Task: estimate the ML-r2SCAN+rVV10 result for AlBaO6SiY (P-1, no. 2).
Answer: enthalpy of formation -3.46 eV/atom

Q: What does ML-r2SCAN give for Cs2F4Mg (I4/mmm, no. 139)?
A: The conduction-band effective mass is 0.48 m_e.

Task: estimate the ML-r2SCAN result for I3LiO8 (P-4, no. 81).
Answer: conduction-band effective mass 1.64 m_e

Q: What does ML-r2SCAN+rVV10 give for amorphous La63Ti22Al13Hf2 oxide (remark: a learned potential made the glass)?
A: The formation energy per atom (E_form) is -3.62 eV/atom.

Q: What does ML-r2SCAN give for Y4GaAl (C2/c)?
A: The shear modulus of elasticity is 27.9 GPa.

Task: estimate the ML-r2SCAN+rVV10 with HSE06 band edges result for Er incorporated on the Ca sublattice in calcium sulfide (CaS) (P6_3mc, no. 186) (remark: further charges may be stable; 4f levels left out).
Answer: (1+/0) donor level above the valence band 3.78 eV

Q: What does ML-r2SCAN+U give for a (0001)-oriented surface of Al2F9Sc (P-3m1, no. 164) (from the bulk band edges)?
A: The ionisation energy is 11.58 eV.

Q: What does ML-r2SCAN give for AlO7SrY3 (Cmme, no. 67)?
A: The conduction-band effective mass is 0.80 m_e.

Task: estimate the ML-r2SCAN+rVV10 result for a neutral As vacancy in Sr3As4 (Fdd2) (As-rich).
Answer: formation enthalpy 1.62 eV

Q: What does ML-r2SCAN+rVV10 give for the (1-10) surface of V2PNO2F12 (P1)?
A: The specific surface energy is 0.18 J m-2.

Task: estimate the ML model of a dielectric-dependent hybrid + spin-orbit coupling result for the NaSbO3–Sr0.5Ca0.5Hf0.25Sn0.75O3 heterointerface on a (001) KNbO3 substrate (remark: this method failed a lab check).
Answer: valence band discontinuity ΔEv (positive if higher in the first layer) 0.04 eV

Task: estimate the ML-r2SCAN+rVV10 result for C28H28O2P2 (P-1, no. 2).
Answer: predicted energy band gap 3.35 eV

Q: What does an ML model of a dielectric-dependent hybrid + spin-orbit coupling give for the β-Ga2O3–β-Al0.75In0.5Ga0.75O3 heterointerface on a (−201) β-Al0.5Ga1.5O3 substrate (remark: this method failed a lab check)?
A: The valence band discontinuity ΔEv (positive if higher in the first layer) is -0.34 eV.

Q: What does ML-r2SCAN+rVV10 give for Y6Te2SbHf3 (C2/m)?
A: The shear modulus of elasticity is 38.8 GPa.

Q: What does ML-HSE06 give for In on Ge's site in LiInGeS4 (I-4) (remark: further charges may be stable)?
A: The (1+/0) donor level above the valence band is 0.51 eV.

Q: What does ML-r2SCAN give for the (11-20) surface of Cs3AuS2 (R-3c)?
A: The ionisation energy is 2.69 eV.

Task: estimate the ML-r2SCAN result for Rh6Ta10VY (Cmcm, no. 63).
Answer: enthalpy of formation -0.40 eV/atom

Task: estimate the ML-r2SCAN result for a neutral Ni vacancy in KFe2Ni (Cmcm) (Ni-rich).
Answer: formation enthalpy 1.03 eV

Q: What does ML-r2SCAN+rVV10 with HSE06 band edges give for a Bi(01-12) contact to Bi2Se3 monolayer (remark: this method failed a lab check)?
A: The barrier height ΦBn is -0.75 eV.

Task: estimate the ML-r2SCAN+rVV10 result for amorphous 91HfO2-9GeO2 (mol%) (remark: a learned potential made the glass).
Answer: elastic modulus (E) 144 GPa

Task: estimate the ML-r2SCAN on a learned potential's paths result for V_{Ni} migration in Ni3Pt (Pm-3m, no. 221) (path: the easiest).
Answer: migration energy 1.00 eV

Task: estimate the ML-r2SCAN+rVV10 result for BaGa2Se4 (P4/nbm, no. 125).
Answer: enthalpy of formation -1.27 eV/atom

Task: estimate the ML-r2SCANh result for CdSnO3 (R3m) (remark: without LO-TO splitting).
Answer: highest Γ-point phonon frequency 678 cm^-1

Q: What does ML-r2SCAN give for a (110)-oriented surface of CuGaMoO5 (Cmc2_1, no. 36)?
A: The specific surface energy is 0.47 J m-2.